# ML estimates for materials that may not exist (not calculations)

Cd0.5625Zn0.4375Se/In0.3125Al0.1875Ga0.5As heterojunction on GaAs(001) by ML-HSE06 + SOC (remark: this method failed a lab check) → band offset CBM(In0.3125Al0.1875Ga0.5As) − CBM(Zn0.4375Cd0.5625Se) 0.31 eV
In0.375Ga0.625As/InSb on In0.25Ga0.75As(001) by ML-HSE06 + SOC (remark: this method failed a lab check) → band offset CBM(InSb) − CBM(In0.375Ga0.625As) 0.19 eV
Al0.8125In0.1875N/In0.25Al0.125Ga0.625N heterojunction on Al0.1875Ga0.8125N(0001) by ML-HSE06 + SOC (remark: this method failed a lab check) → band offset CBM(In0.25Al0.125Ga0.625N) − CBM(In0.1875Al0.8125N) -0.84 eV
In0.3125Ga0.6875P/Al0.875Ga0.125As0.75P0.25 on InP(110) by ML-HSE06 + SOC (remark: this method failed a lab check) → band offset CBM(Al0.875Ga0.125As0.75P0.25) − CBM(In0.3125Ga0.6875P) 0.33 eV
InAs0.875Sb0.125/In0.3125Ga0.6875Sb on GaAs(001) by ML-HSE06 + SOC (remark: this method failed a lab check) → band offset CBM(In0.3125Ga0.6875Sb) − CBM(InAs0.875Sb0.125) 0.58 eV
aluminum phosphide/Ga0.4375Al0.5625P heterojunction on GaAs(001) by ML-HSE06 + SOC (remark: this method failed a lab check) → band offset CBM(Al0.5625Ga0.4375P) − CBM(AlP) 0.19 eV
In0.125Al0.25Ga0.625As0.25P0.25Sb0.5/In0.75Al0.25As0.5P0.5 heterojunction on InP(001) by ML-HSE06 + SOC (remark: this method failed a lab check) → band offset CBM(In0.75Al0.25As0.5P0.5) − CBM(In0.125Al0.25Ga0.625As0.25P0.25Sb0.5) -0.36 eV
Ga0.5In0.5P/Al0.875Ga0.125As0.125Sb0.875 heterojunction on GaAs(001) by ML-HSE06 + SOC (remark: this method failed a lab check) → band offset CBM(Al0.875Ga0.125As0.125Sb0.875) − CBM(In0.5Ga0.5P) -0.13 eV
BeTe/Hg0.5Cd0.5Te on CdTe(110) by ML-HSE06 + SOC (remark: this method failed a lab check) → band offset CBM(Hg0.5Cd0.5Te) − CBM(BeTe) -0.83 eV
Al0.5In0.5As/GaSb0.875P0.125 heterojunction on InAs(001) by ML-HSE06 + SOC (remark: this method failed a lab check) → band offset CBM(GaP0.125Sb0.875) − CBM(In0.5Al0.5As) 0.21 eV
Cd0.875Hg0.125S/In0.875Ga0.125As0.125P0.875 heterojunction on InP(001) by ML-HSE06 + SOC (remark: this method failed a lab check) → band offset CBM(In0.875Ga0.125As0.125P0.875) − CBM(Hg0.125Cd0.875S) 0.28 eV
In0.625Al0.375P0.375Sb0.625/InSb0.25P0.75 heterojunction on InP(001) by ML-HSE06 + SOC (remark: this method failed a lab check) → band offset CBM(InP0.75Sb0.25) − CBM(In0.625Al0.375P0.375Sb0.625) -0.58 eV
Si0.09375Ge0.90625/Si0.5Ge0.5 on Ge(110) by ML-HSE06 + SOC (remark: this method failed a lab check) → band offset CBM(Si0.5Ge0.5) − CBM(Si0.09375Ge0.90625) -0.13 eV
Ga0.125In0.875As/Al0.5Ga0.5As0.5Sb0.5 heterojunction on In0.375Al0.625As(001) by ML-HSE06 + SOC (remark: this method failed a lab check) → band offset CBM(Al0.5Ga0.5As0.5Sb0.5) − CBM(In0.875Ga0.125As) 1.14 eV
Zn0.875Cd0.125S0.3125Se0.6875/Hg0.1875Mg0.8125S0.6875Se0.3125 heterojunction on GaAs(001) by ML-HSE06 + SOC (remark: this method failed a lab check) → band offset CBM(Hg0.1875Mg0.8125S0.6875Se0.3125) − CBM(Zn0.875Cd0.125S0.3125Se0.6875) -0.17 eV
GaSb0.5As0.5/Al0.5625Ga0.4375As0.375Sb0.625 heterojunction on InP(001) by ML-HSE06 + SOC (remark: this method failed a lab check) → band offset CBM(Al0.5625Ga0.4375As0.375Sb0.625) − CBM(GaAs0.5Sb0.5) 0.54 eV
Ga0.5Al0.5As/Ga0.8125Al0.1875As heterojunction on GaAs(001) by ML-HSE06 + SOC (remark: this method failed a lab check) → band offset CBM(Al0.1875Ga0.8125As) − CBM(Al0.5Ga0.5As) -0.24 eV
Al0.75In0.25As/Al0.8125In0.1875As heterojunction on InP(110) by ML-HSE06 + SOC (remark: this method failed a lab check) → band offset CBM(In0.1875Al0.8125As) − CBM(In0.25Al0.75As) 0.03 eV
germanium/Al0.1875In0.8125As heterojunction on InAs(001) by ML-HSE06 + SOC (remark: this method failed a lab check) → band offset CBM(In0.8125Al0.1875As) − CBM(Ge) 0.16 eV
In0.25Al0.0625Ga0.6875N/gallium nitride heterojunction on GaN(0001) by ML-HSE06 + SOC (remark: this method failed a lab check) → band offset CBM(GaN) − CBM(In0.25Al0.0625Ga0.6875N) 0.59 eV
Al0.25In0.75As/In0.5Al0.4375Ga0.0625As0.5Sb0.5 heterojunction on InP(001) by ML-HSE06 + SOC (remark: this method failed a lab check) → band offset CBM(In0.5Al0.4375Ga0.0625As0.5Sb0.5) − CBM(In0.75Al0.25As) 0.56 eV
Ga0.625Al0.375As/In0.5Al0.3125Ga0.1875P heterojunction on AlAs0.9375P0.0625(001) by ML-HSE06 + SOC (remark: this method failed a lab check) → band offset CBM(In0.5Al0.3125Ga0.1875P) − CBM(Al0.375Ga0.625As) -0.06 eV
GaP0.3125As0.6875/Al0.875In0.125As heterojunction on In0.3125Ga0.6875P(110) by ML-HSE06 + SOC (remark: this method failed a lab check) → band offset CBM(In0.125Al0.875As) − CBM(GaAs0.6875P0.3125) -0.36 eV
In0.1875Al0.8125Sb/Al0.625Ga0.375As0.125Sb0.875 on GaSb(001) by ML-HSE06 + SOC (remark: this method failed a lab check) → band offset CBM(Al0.625Ga0.375As0.125Sb0.875) − CBM(In0.1875Al0.8125Sb) -0.02 eV